Machine-learning estimates for materials that may not exist (not first-principles results)

Crystal; Space group; System; Theory; IP [eV]
SrCu₂S₂ (001); No. 62; from the bulk band edges; ML-r2SCAN meta-GGA; 3.8
CaLaAl₂O₅F (210); No. 51; from the bulk band edges; ML-r2SCAN meta-GGA; 6.3